Estimates, from a fitted model

Columns: ML-estimated band gap [electronvolts]; ML-estimated volume per atom [Å³]
Mg0.94Zn0.06In2Te4 1.52 34.3
Tm2N2.42C0.605 2.39 13.43
KPS3 2.82 25.8
AgLi2BS3 3.21 18.22
AgZn2AlSe3.88O0.12 2.27 23.1
In2Zn2Li2GeS8 3.24 21.8
Ti2LuK3O7 4.05 15.45
Y2C0.75Si0.25N2O2 4.59 13.78
Mg1.1Ga1.8Sn0.094Zr0.006O4 5.23 10.36
RbCl0.1F0.9 9.07 24.5
Na2CsP (Fm-3m, cubic) 1.07 28.2
GaS0.6Se0.4 2.35 22.6
FeGa4O8Zn 2.90 10.64
CuAgSb2Se4 1.03 24.6
TlYbP2Se6 1.27 26.1
Pb0.97Sr0.03O 2.35 19.72
Pb2Cu3In3S8 (F-43m, cubic) 1.47 22.1
SmPS 1.33 20.8
Cu1.23Co0.77O (Pn-3m, cubic) 1.51 11.52
Na1.14Mg1.83Al4.74Zn1.18Ni0.05O12 5.35 10.73
Ta2Rb3AsSe11 1.53 29.1
Cs4SbAs3Au7 1.28 31.6
Rb3ScI6 2.92 45.5
Ti3Eu2SrO10 (C222, orthorhombic) 2.55 12.17